ML-r2SCAN gives Li4Zn9Ag8S15 (space group I-4m2) (temperature: 300) a directionally averaged lattice thermal conductivity κl at room temperature for a monoisotopic composition (Peierls–Boltzmann equation, r2SCAN) of 0.90 W/mK. ML-r2SCAN predicts that HfRhPdPt (space group Pmmm) has a bulk elastic modulus of 228 GPa. ML-HSE06 + spin-orbit coupling gives the interface of AlxGa1−xAs (x = 0.125) with ZnSe1−xTex (x = 0.1875), coherently strained to (110)-oriented Ge (remark: this method failed a lab check) a band offset VBM(Al0.125Ga0.875As) − VBM(ZnSe0.8125Te0.1875) of 0.53 eV. ML-r²SCAN+rVV10 predicts that Mn2Ni9Te (space group P4/mmm) has a heat of formation of -0.11 eV/atom. ML-r2SCAN predicts that a cubic Ba-Ir compound Ba2Ir(110) slab (space group Fm-3m, #225) has an E_surf of 0.39 J/m². ML-r2SCAN gives iron-nickel-boron glass (89 at.% Fe, 3 at.% Ni and 8 at.% B) (remark: a learned potential made the glass; the modulus is about 15% above a fully relaxed glass's) a Young's modulus (Y) of 151 GPa. ML-r2SCAN gives the Sr impurity in Co at T = 600 K a grain boundary segregation free energy of -2.00 eV. ML-r2SCAN predicts that SrZr21In25Cu7Sn14Ir (space group P-1) has a bulk elastic modulus of 92 GPa. ML-r²SCAN+U+rVV10 gives monoclinic CsMgMnCl6 (cesium magnesium manganese chloride) (space group C2, #5) a hole effective mass of 9.5 m_e. ML-r²SCAN, quasi-harmonic to first order predicts that orthorhombic CaNiO3 (calcium nickel oxide) (space group Cmcm, #63) has a mean linear thermal expansion coefficient at room temperature from r2SCAN of 8.3 ×10⁻⁶ K⁻¹. ML-r²SCAN+rVV10 with HSE06 band edges predicts that Na(110) on NaCl(001) (rock salt structure) has an n-type barrier height of 1.28 eV. ML-r²SCAN+rVV10 gives bismuth-germanium-antimony-sulfur glass (3 at.% Bi, 22 at.% Ge, 24 at.% Sb and 51 at.% S) (remark: a learned potential made the glass) a Young's modulus (Y) of 24.1 GPa.